Surrogate-model predictions

{"compound": "BaHCl (101) [P4/nmm]/MgGeAs2 (001) [I-42d]", "method": "ML-estimated r2SCAN+rVV10", "ideal work of separation [J/m²]": 0.7}
{"compound": "Im-3m Mo(110) on P21/c As2Se3(010)", "method": "ML-estimated r2SCAN+rVV10", "remark": "this method failed a lab check: work of separation", "ideal work of separation [J/m²]": 2.5}